Output of a DFT surrogate for possibly hypothetical materials

With ML-r2SCAN, quasi-harmonic to first order, we obtain for La$_3$Y$_2$CoSb$_6$ (P6$_3$/mmc) a r²SCAN orientation-averaged coefficient of linear thermal expansion at 300 K of 11.6 ×10⁻⁶ K⁻¹. Calculations on La$_5$Tb$_9$Mn$_2$Re$_3$B$_{27}$ (P4/mmm) with ML-r2SCAN yield an average linear thermal expansion coefficient at 300 K of 7.3 ×10⁻⁶ K⁻¹. Calculations on MoGe (P2$_1$3) with ML-r2SCAN yield an average linear thermal expansion coefficient at 300 K of 8.6 ×10⁻⁶ K⁻¹. With ML-r2SCAN+rVV10, quasi-harmonic to first order, we obtain for K$_2$S (Fm$\bar{3}$m) a r²SCAN orientation-averaged coefficient of linear thermal expansion at 300 K of 23.7 ×10⁻⁶ K⁻¹. Calculations on Hf$_{16}$Nb$_9$GaGe (Pnma) with ML-r2SCAN yield an average linear thermal expansion coefficient at 300 K of 7.5 ×10⁻⁶ K⁻¹. Calculations on Sc$_6$Se$_5$ (P$\bar{3}$m1) with ML-r2SCAN+rVV10, quasi-harmonic to first order yield a r²SCAN orientation-averaged coefficient of linear thermal expansion at 300 K of 12.8 ×10⁻⁶ K⁻¹. Calculations on TiBN$_2$ (Amm2) with ML-r2SCAN yield an average linear thermal expansion coefficient at 300 K of 5.1 ×10⁻⁶ K⁻¹. With ML-r2SCAN, quasi-harmonic to first order, we obtain for NaZnGe (P-3m1) a r²SCAN orientation-averaged coefficient of linear thermal expansion at 300 K of 24.6 ×10⁻⁶ K⁻¹. Calculations on Ru$_3$Rh$_2$ (P4/ncc) with ML-r2SCAN yield an average linear thermal expansion coefficient at 300 K of 7.5 ×10⁻⁶ K⁻¹. With ML-r2SCAN, quasi-harmonic to first order, we obtain for CdSnAs$_2$ (I$\bar{4}$2d) a r²SCAN orientation-averaged coefficient of linear thermal expansion at 300 K of 5.7 ×10⁻⁶ K⁻¹. Calculations on NaMnO$_2$ (I$\bar{4}$2d) with ML-r2SCAN yield an average linear thermal expansion coefficient at 300 K of 10.5 ×10⁻⁶ K⁻¹. With ML-r2SCAN, quasi-harmonic to first order, we obtain for Tb$_2$AlN$_{36}$ (Immm) a r²SCAN orientation-averaged coefficient of linear thermal expansion at 300 K of 21.5 ×10⁻⁶ K⁻¹. Calculations on Ni$_4$Os$_3$ (I4/mmm) with ML-r2SCAN, quasi-harmonic to first order yield a r²SCAN orientation-averaged coefficient of linear thermal expansion at 300 K of 8.1 ×10⁻⁶ K⁻¹. Calculations on CaTiNi$_2$ (P4/mmm) with ML-r2SCAN, quasi-harmonic to first order yield a r²SCAN orientation-averaged coefficient of linear thermal expansion at 300 K of 12.8 ×10⁻⁶ K⁻¹. Calculations on Fe$_5$Al$_2$Ge (P4/nmm) with ML-r2SCAN, quasi-harmonic to first order yield a r²SCAN orientation-averaged coefficient of linear thermal expansion at 300 K of 12.4 ×10⁻⁶ K⁻¹. Calculations on MoO(PO$_4$) (P4/n) with ML-r2SCAN+U yield an average linear thermal expansion coefficient at 300 K of 12.2 ×10⁻⁶ K⁻¹. Calculations on In5AsP4 (I-4) with ML-r2SCAN+rVV10 yield an average linear thermal expansion coefficient at 300 K of 4.6 ×10⁻⁶ K⁻¹. Calculations on Li$_3$Zr$_{12}$Ta$_9$N$_{22}$ (P$\bar{3}$m1) with ML-r2SCAN, quasi-harmonic to first order yield a r²SCAN orientation-averaged coefficient of linear thermal expansion at 300 K of 7.3 ×10⁻⁶ K⁻¹. With ML-r2SCAN+U, we obtain for Ni$_2$SiTe$_4$ (Fd$\bar{3}$m) an average linear thermal expansion coefficient at 300 K of 11.1 ×10⁻⁶ K⁻¹. With ML-r2SCAN, quasi-harmonic to first order, we obtain for Rb$_2$Fe$_2$O$_3$ (Cm) a r²SCAN orientation-averaged coefficient of linear thermal expansion at 300 K of 16.9 ×10⁻⁶ K⁻¹. With ML-r2SCAN, quasi-harmonic to first order, we obtain for Ge$_3$As$_2$P (C2/m) a r²SCAN orientation-averaged coefficient of linear thermal expansion at 300 K of 7.4 ×10⁻⁶ K⁻¹. With ML-r2SCAN, we obtain for ZnScN (Pbcm) an average linear thermal expansion coefficient at 300 K of 10.7 ×10⁻⁶ K⁻¹. Calculations on GaHfOF$_5$ (P1) with ML-r2SCAN, quasi-harmonic to first order yield a r²SCAN orientation-averaged coefficient of linear thermal expansion at 300 K of 15.4 ×10⁻⁶ K⁻¹. Calculations on La$_3$GaO$_6$ (Ia$\bar{3}$) with ML-r2SCAN yield an average linear thermal expansion coefficient at 300 K of 9.6 ×10⁻⁶ K⁻¹. With ML-r2SCAN, quasi-harmonic to first order, we obtain for V2Si (I4/mcm) a r²SCAN orientation-averaged coefficient of linear thermal expansion at 300 K of 7.2 ×10⁻⁶ K⁻¹. Calculations on Ta$_2$ZrC (P6$_3$/mmc) with ML-r2SCAN yield an average linear thermal expansion coefficient at 300 K of 5.2 ×10⁻⁶ K⁻¹. Calculations on Sc$_4$Pd$_3$Zn (P4/mmm) with ML-r2SCAN yield an average linear thermal expansion coefficient at 300 K of 12.9 ×10⁻⁶ K⁻¹. Calculations on CsNbS$_5$ (P2$_1$/c) with ML-r2SCAN+rVV10, quasi-harmonic to first order yield a r²SCAN orientation-averaged coefficient of linear thermal expansion at 300 K of 22.4 ×10⁻⁶ K⁻¹. With ML-r2SCAN, quasi-harmonic to first order, we obtain for Ta$_2$Ni$_3$ (I4/mmm) a r²SCAN orientation-averaged coefficient of linear thermal expansion at 300 K of 8.0 ×10⁻⁶ K⁻¹. Calculations on ordered BaCaMg$_{0.5}$Zn$_{0.5}$Cu$_3$S$_6$ (I$\bar{4}$2m) with ML-r2SCAN yield an average linear thermal expansion coefficient at 300 K of 14.1 ×10⁻⁶ K⁻¹. Calculations on Sc$_6$Mn$_3$Ni$_7$Ga$_2$ (C2/m) with ML-r2SCAN, quasi-harmonic to first order yield a r²SCAN orientation-averaged coefficient of linear thermal expansion at 300 K of 12.0 ×10⁻⁶ K⁻¹. With ML-r2SCAN, we obtain for AuInTe$_2$ (R$\bar{3}$m) an average linear thermal expansion coefficient at 300 K of 16.8 ×10⁻⁶ K⁻¹.